Values estimated by a neural network for known or invented materials (not calculations)

Q: What does ML-r2SCAN+rVV10 give for Ba3Zn2Bi4 [C2/m, monoclinic]?
A: The ΔEf is -0.78 eV per atom.

Q: What does ML-r2SCAN+rVV10 give for Ga3Re(NO2)4(NO3)16 [P1, triclinic]?
A: The ΔEf is -0.43 eV per atom.

Q: What does ML-r2SCAN meta-GGA give for CsPtIO6 [P312, trigonal]?
A: The ΔEf is -0.75 eV per atom.

Task: estimate the ML-r2SCAN meta-GGA result for CeIrMn [Pnma].
Answer: ΔEf -0.62 eV per atom

Q: What does ML-r2SCAN+U+rVV10 give for NaCd2I6 [P-1, triclinic]?
A: The ΔEf is -0.74 eV per atom.

Task: estimate the ML-rev-vdW-DF2 result for Ba2SrTe3 [Immm, orthorhombic].
Answer: ΔEf -1.86 eV per atom

Task: estimate the ML-r2SCAN+rVV10 result for SnI3 [R-3c, rhombohedral].
Answer: ΔEf -0.37 eV per atom

Task: estimate the ML-r2SCAN meta-GGA result for CsCoH3 [P63/mmc].
Answer: ΔEf -0.16 eV per atom

Task: estimate the ML-rev-vdW-DF2 result for Sn6As6C [Cmcm, orthorhombic].
Answer: ΔEf 0.08 eV per atom

Task: estimate the ML-r2SCAN+U+rVV10 result for Co3(PO4)2·H2O [P21/c, monoclinic].
Answer: ΔEf -1.88 eV per atom

Q: What does ML-r2SCAN meta-GGA give for La2PdGa7 [P4mm, tetragonal]?
A: The ΔEf is -0.70 eV per atom.

Task: estimate the ML-r2SCAN+U result for Cs2BaU2O7 [I4/mmm, tetragonal].
Answer: ΔEf -3.14 eV per atom